Estimates, from a fitted model

Columns: ML-estimated energy gap [electronvolts]; ML-estimated thermal conductivity [W/(cm K)]; ML-estimated ΔH_f [eV/atom]
BaTl2Se2 (space group Pnma) | 1.59 0.0069 -1.1
Pb0.7Ga0.3O2 | 1.73 0.09 -1.2
K4VP2S8.98Se0.02 | 1.81 0.009 -1.0
Sn0.07Ge0.93 | 0.54 0.10 -0.01
Pb0.9978Tl0.0022S | 0.40 0.023 -0.51
NaSi3GaSe8 | 2.83 0.009 -0.72
Cr3GeSb2Se8 (space group Pnma) | 0.67 0.010 -0.51
Zn0.76Mn0.24Ga2Se4 | 2.41 0.026 -0.8
Sn0.1Ga0.9N | 2.91 0.24 -0.63
Sb0.15Te0.85 | 0.33 0.075 -0.05
Sb0.98Bi0.02TeI | 1.17 0.009 -0.19
Bi0.95Sb0.05I3 | 1.81 0.0043 -0.38
In8C3Br6N8 | 2.91 0.030 -0.32
Cs2.88K0.12Cd2Cl7 | 4.74 0.0072 -1.9
In1.88Al0.12Te3 (space group P61) | 1.18 0.0067 -0.46
MgCd4Se5 (space group I-4) | 2.12 0.029 -0.8
Fe0.7Ba0.3Ga2O4 (space group Fd-3m) | 2.57 0.033 -2.2
Dy0.05Lu1.95O3 | 5.61 0.08 -3.9
Mg0.96Hg0.04Se | 3.94 0.027 -1.5
Cs4Pd3Cl10 | 1.95 0.0078 -1.5
Fe4IBr3O4 | 2.01 0.044 -1.2
Rb2NaLaBr6 | 5.21 0.0057 -2.1
CrH2CO6 | 2.82 0.024 -1.3
Pr2SiSe4Br2 | 2.35 0.0070 -1.7